Q: What does ML-r2SCAN give for Ca5Ag2Ge in I4/mcm?
A: The interband imaginary permittivity ε″ at 0.75 eV is 38.

Task: estimate the ML-r2SCAN result for a-Cu₀.₇₅La₀.₁₅Na₀.₁ (remark: a learned potential made the glass).
Answer: mean coordination number (MCN) 11

Q: What does ML-r2SCAN give for Mg8CeCu3 in P4/mmm?
A: The maximum plasma energy ħω_p is 4.6 eV.

Q: What does ML-r2SCAN give for Hf₄TiRh₂ in P6̄2m?
A: The interband imaginary permittivity ε″ at 1.5 eV is 30.

Q: What does ML-r2SCAN give for Cd₄Nb₂O₉ in P3̄c1?
A: The dE_g/dP is 18 meV/GPa.

Q: What does ML-r2SCAN give for a neutral Ti vacancy in TiCoGe in P-62m (Ti-rich)?
A: The formation energy before geometry optimization is 3.3 eV.

Q: What does ML-r2SCAN give for Sc₃Au₄V₂ in P6̄2m?
A: The average sound velocity is 2.3 km s⁻¹.

Q: What does ML-r2SCAN give for Rb₆BiAs₂S₃ in C2/m?
A: The smallest principal Drude plasma energy ħω_p is 0.1 eV.

Task: estimate the ML-r2SCAN result for Ag₂CdSiS₄ in Pmn2₁.
Answer: me*[001] 0.24 m_e

Task: estimate the ML-r2SCAN result for non-crystalline Zr₀.₄₄Ta₀.₁₂N₀.₄₄ (remark: a learned potential made the glass).
Answer: mean coordination number (MCN) 10

Task: estimate the ML-r2SCAN result for Ca₈MgZnCu₆ in Pmm2.
Answer: average sound velocity 2.4 km s⁻¹

Task: estimate the ML-r²SCAN+rVV10 result for La₄InSb₅ in I4/m.
Answer: product of resistivity and mean free path 91 ×10⁻¹⁶ Ω m²

Q: What does ML-HSE06 give for SrZr₂O₂N₂ in Pnma?
A: The predicted smallest valence-to-conduction band separation at the same k-point is 2.7 eV.

Task: estimate the ML-r²SCAN+rVV10 result for C₈K₈HoNO₉ in P1̄.
Answer: single-crystal elastic constant C11 60 GPa

Task: estimate the ML-r2SCAN result for Tm₅Mn₂ in C2/c.
Answer: R(550 nm) 52 %

Q: What does ML-r2SCAN give for CaRhTi in P6̄2m?
A: The first (lowest) plasmon energy is 10 eV.